Machine-learning estimates for known or invented materials (not simulated directly).

Task: estimate the ML-r2SCAN result for a film of crystalline W₃MoC₄ on Al₂O₃, with 7 O/nm² at the interface (remark: a learned potential made the glass).
Answer: work per unit area to separate the interface without relaxation 1.7 J/m2

Q: What does ML-r2SCAN give for a film of Sr₃In on SiO₂ (remark: a learned potential made the glass)?
A: The work per unit area to separate the interface without relaxation is 2.7 J/m2.

Task: estimate the ML-r2SCAN result for IrPd on amorphous Al2O3 (remark: a learned potential made the glass).
Answer: work per unit area to separate the interface without relaxation 1.1 J/m2

Q: What does ML-r2SCAN give for a film of crystalline Mn₃Pt on ZrO₂ (remark: a learned potential made the glass)?
A: The work per unit area to separate the interface without relaxation is 2.5 J/m2.

Q: What does ML-r2SCAN give for a film of crystalline Ti₃Pb on HfSiO₄, with 4.5 O/nm² at the interface (remark: a learned potential made the glass)?
A: The work per unit area to separate the interface without relaxation is 2.0 J/m2.

Task: estimate the ML-r2SCAN result for a film of crystalline HfReC₂ on HfO₂ (remark: a learned potential made the glass).
Answer: work per unit area to separate the interface without relaxation 2.1 J/m2

Task: estimate the ML-r2SCAN result for a film of Zn₃Cr on SiO₂ (remark: a learned potential made the glass).
Answer: work per unit area to separate the interface without relaxation 0.2 J/m2

Q: What does ML-r2SCAN give for crystalline Mo3WN4 on amorphous HfO2 with 7 O/nm² between them (remark: a learned potential made the glass)?
A: The work per unit area to separate the interface without relaxation is 3.6 J/m2.